{"formula": "Ba₂BiIrSe₆", "sg": "P1̄", "xc": "ML-r2SCAN", "elastic constant (C11) [GPa]": 72}